1. Cd2BaP2 (P-3m1, no. 164), (10-11)-oriented surface, from the bulk band edges: ML-r²SCAN+rVV10 VBM depth below vacuum 3.77 eV
2. amorphous Hf0.8Mg0.2O1.8/indium antimonide interface: ML-r²SCAN with hybrid band edges (remark: a learned potential made the glass; this method failed a lab check) CBO (Hf0.8Mg0.2O1.8 minus InSb) 3.33 eV
3. CuS on 6H-SiC(0001): ML-r²SCAN with HSE06 band edges (remark: this method failed a lab check) electron Schottky barrier 0.71 eV
4. CdxMg1−xS (x = 0.4375)–germanium heterointerface (substrate: GaAs(110)): ML-HSE06 with spin–orbit coupling (remark: this method failed a lab check) electron barrier from Cd0.4375Mg0.5625S into Ge 0.00 eV
5. In0.0625Al0.9375As0.875Sb0.125–In0.875Al0.125As0.1875P0.8125 heterointerface (substrate: InP(001)): ML-HSE06 with spin–orbit coupling (remark: this method failed a lab check) electron barrier from In0.0625Al0.9375As0.875Sb0.125 into In0.875Al0.125As0.1875P0.8125 -0.35 eV
6. silver niobate–strontium hafnate heterointerface (substrate: K0.5Ag0.5Ta0.25Nb0.75O3(001)): an ML model of a dielectric-dependent hybrid with spin–orbit coupling (remark: this method failed a lab check) electron barrier from AgNbO3 into SrHfO3 2.94 eV
7. ZnScAlO4 (Cmcm), (010) surface, from the bulk band edges: ML-r²SCAN VBM depth below vacuum 7.85 eV
8. CdPdSb (F-43m, no. 216): ML-r²SCAN shear modulus G 22.8 GPa
9. K4Rb2Zn3Te6 (P21/m), Te on Zn's site: ML-HSE06 (remark: further charges may be stable) ε(0/-) − E_v 1.41 eV
10. Al2GaMo9Ir9Pt3 (I4), neutral Ir vacancy, Ir-rich: ML-GGA-PBEsol defect formation energy 2.45 eV
11. amorphous Ga–Te–Se (4 at.% Ga, 85 at.% Te and 11 at.% Se): ML-r²SCAN+rVV10 (remark: a learned potential made the glass) mass density (ρ) 5.59 g/cm3
12. GaNb2Sb3 (P-4m2, no. 115), (100)-oriented surface: ML-r²SCAN specific surface energy 1.34 J m-2
13. ordered AgSn0.5Si0.5LiS (C2, no. 5): ML-r²SCAN+rVV10 shear modulus G 20.2 GPa
14. Y3Pt on amorphous Al2O3: ML-r²SCAN (remark: a learned potential made the glass; this method failed a lab check) effective workfunction Φ_eff 3.38 eV
15. amorphous Nb0.6Zr0.4O2.3/InAlAs2 interface: ML-r²SCAN with hybrid band edges (remark: a learned potential made the glass; this method failed a lab check) CBO (Nb0.6Zr0.4O2.3 minus InAlAs2) 0.58 eV
16. K3V2P2SO13 (P-3m1), at 300 K: ML-r²SCAN+U isotope-pure lattice thermal conductivity (LTC) 1.30 W/(m K)
17. Si1−xGex (x = 0.6875)–Si0.6875Ge0.28125Sn0.03125 heterointerface (substrate: Si0.75Ge0.25(001)): ML-HSE06 with spin–orbit coupling (remark: this method failed a lab check) electron barrier from Si0.3125Ge0.6875 into Si0.6875Ge0.28125Sn0.03125 -0.16 eV
18. Ba32OTe31 (R3m, no. 160), substitutional carbon on the oxygen site, growth conditions giving the lowest defect formation energy: ML-r²SCAN with HSE06 band edges (remark: further charges may be stable) defect formation energy E^f for a mid-gap Fermi level 2.62 eV
19. NbZr/amorphous alumina interface, interfacial oxygen 7 nm⁻²: ML-r²SCAN (remark: a learned potential made the glass; this method failed a lab check) effective workfunction Φ_eff 3.66 eV
20. amorphous SiO2/HfO2 with a mixed-oxide dipole layer (75% Nd, 25% P): ML-r²SCAN (remark: a learned potential made the glass; this method failed a lab check; the HfO2 is largely crystalline) ΔV_T -0.491 V
21. Rb2Li3Ag4Rh3Cl18 (I222): ML-GW (G0W0@r²SCAN) predicted energy band gap 2.93 eV
22. YGaO3/La0.5Y0.5Al0.25Sc0.75O3 on AgNbO3(001): an ML model of a dielectric-dependent hybrid with spin–orbit coupling (remark: this method failed a lab check) hole barrier from YGaO3 into La0.5Y0.5Al0.25Sc0.75O3 -0.10 eV
23. amorphous Zr0.63Y0.37Ox: ML-r²SCAN with HSE06's shift (remark: a learned potential made the glass; this method failed a lab check) predicted E_Tauc 5.19 eV
24. amorphous Bi0.67Sr0.33Ox: ML-r²SCAN (remark: a learned potential made the glass) low-frequency dielectric constant 17.8